* Ga0.7Al0.3O1.5/4H-SiC interface: ML-r²SCAN with hybrid band edges (remark: a learned potential made the glass; this method failed a lab check) conduction-band offset ΔEc (insulator minus the semiconductor) -0.61 eV
* amorphous Al0.6Si0.4O1.7 on InGaAs2: ML-r²SCAN with hybrid band edges (remark: a learned potential made the glass; this method failed a lab check) conduction-band offset ΔEc (insulator minus the semiconductor) 3.92 eV
* amorphous Ti0.8Al0.2O1.38N0.35 on 4H-SiC: ML-r²SCAN with hybrid band edges (remark: a learned potential made the glass; this method failed a lab check) conduction-band offset ΔEc (insulator minus the semiconductor) -0.69 eV
* amorphous La0.8Tm0.2O1.5 on 4H-SiC: ML-r²SCAN with hybrid band edges (remark: a learned potential made the glass; this method failed a lab check; 4f levels left out) conduction-band offset ΔEc (insulator minus the semiconductor) 0.05 eV